Formula	Space group	Method	Density [g/cm³]
Ba2CdBr	I4/m, No. 87	ML-r²SCAN+rVV10	4.82